P3121 AlPO4(10-10) on I-42m Ag2BaGeS4(001) by ML-r²SCAN+rVV10 (remark: this method failed a lab check) => ideal work of separation 0.52 J m-2
β-Ga2O3/β-AlGa0.75In0.25O3 heterojunction, strained to β-Al0.5Ga1.5O3 (010) by an ML model of a dielectric-dependent hybrid + SOC (remark: this method failed a lab check) => conduction band offset ΔEc (positive if lower in β-Ga2O3) 0.61 eV
BaMgCdSb2 (space group Pnma, no. 62) by ML-DFT-HSE06 => optical dielectric constant 11.3
Mg4GeSi (space group Pmm2, no. 25) by ML-DFT-HSE06 => predicted band gap Eg 0.08 eV
ZnCoO3Ag (space group P2_1/m, no. 11), absolute temperature 300 K by ML-DFT-r2SCAN => lattice thermal conductivity κ_pure of isotopically pure material 14.1 W m-1 K-1
Li4CdGa2 (space group R-3m, no. 166) by ML-DFT-r2SCAN => predicted band gap Eg 0.00 eV
Fm-3m BaSe(100) on P-3m1 PbSe2(0001) by ML-r²SCAN+rVV10 (remark: this method failed a lab check) => ideal work of separation 0.38 J m-2
MgSi2Se5 (space group P2_1, no. 4) by ML-r²SCAN+rVV10 => shear modulus of elasticity 13.3 GPa
Sr4La6Re5C10 (space group Pnma, no. 62) by ML-r²SCAN, quasi-harmonic to first order => average linear CTE at 300 K (r2SCAN) 7.4 ppm/K
stack with a mixed oxide of polonium (50%) and radium (50%) between amorphous SiO2 and amorphous HfO2 by ML-DFT-r2SCAN (remark: a learned potential made the glass; this method failed a lab check; the HfO2 is largely crystalline) => ΔVth -1.317 V
CsPtAu2S2 (space group C2/m) by ML-r²SCAN+rVV10 => predicted band gap Eg 0.59 eV
Rh4AuZn5 (space group P4/mmm, no. 123), (110) slab by ML-DFT-r2SCAN => WF 4.81 eV
Ba4GaCaPt2O12 (space group P2_1/m, no. 11) by ML-DFT-r2SCAN => B0 113 GPa
Rb2Na3Ti3Sn2F24 (space group P1, no. 1) by ML-DFT-r2SCAN => valence-band hole effective mass 48 m_0
zirconium (0001) on baddeleyite-structured zirconia (001) by ML-r²SCAN+rVV10 with HSE06 band edges => electron Schottky barrier 0.85 eV
a-WO3-CaO (molar ratio 55:45) by ML-r²SCAN+rVV10 (remark: a learned potential made the glass) => gravimetric density 5.20 g cm⁻³
bcc chromium, single aluminum impurity atom by ML-DFT-r2SCAN => ΔH_sol (elemental solute reference) -0.40 eV
Li4Ta3NbO12 (space group R3), neutral Li vacancy, Li-rich by ML-DFT-r2SCAN => ΔEf 5.57 eV
Cu3VS4 (100)/lithium cobalt oxide (10-14) interface by ML-r²SCAN+rVV10 with HSE06 band edges => valence band offset ΔEv (positive if lower in LiCoO2) 0.82 eV
monolayer arsenene on Ti(0001) by ML-r²SCAN+rVV10 with HSE06 band edges (remark: this method failed a lab check) => electron Schottky barrier 1.14 eV
bcc tungsten (111)/aluminum phosphide (111)B junction, fit 3 by ML-r²SCAN+rVV10 (remark: this method failed a lab check) => ideal work of separation 3.95 J m-2
amorphous Ga58Te25Se17 by ML-r²SCAN+D3 (remark: a learned potential made the glass) => E_form -0.36 eV atom⁻¹
Ga4S5 (space group Cmc21) by ML-r²SCAN+rVV10 => predicted band gap Eg 2.29 eV
Ag3AlGe2 (space group P-4m2, no. 115), neutral aluminum vacancy (VAl), at the Al-rich extreme by ML-DFT-r2SCAN => ΔEf 0.80 eV
BaZn2As2 (space group Pnma, no. 62), lithium substituting for zinc (LiZn) by ML-DFT-HSE06 (remark: further charges may be stable) => (0/−) defect level above the top of the valence band 0.02 eV
Zn15Al (space group P-6m2, no. 187) by ML-DFT-r2SCAN => electrical resistivity at 300 K 6.6 μΩ cm
divanadium carbide/silicon (001) stack, with interfacial Cl by ML-DFT-r2SCAN => interfacial energy σ 1.29 J m-2
a-Al0.8Si0.2O0.97N0.42 in contact with 1L-MoTe2 by ML-r²SCAN with hybrid band edges (remark: a learned potential made the glass; this method failed a lab check) => electron tunneling barrier 1.43 eV
RbPaSb2 (space group R-3m, no. 166), antimony interstitial (Sb_i) by ML-r²SCAN with HSE06 band edges (remark: further charges may be stable) => (0/−) defect level above the top of the valence band 0.86 eV
hexagonal gallium nitride (0001)A/barium trisulfide (100) interface by ML-r²SCAN+rVV10 with HSE06 band edges => valence band offset ΔEv (positive if lower in BaS3) -1.20 eV
sodium arsenide (0001)/GST (0001) interface by ML-r²SCAN+rVV10 with HSE06 band edges => valence band offset ΔEv (positive if lower in Ge2Sb2Te5) 0.20 eV
BaYCuSe3 (space group Pnma), interstitial H by an ML model of the study of a defect (r²SCAN, against HSE06's band edges) (remark: further charges may be stable) => formation energy of the defect with the Fermi level at mid-gap, under growth conditions that favour it 1.86 eV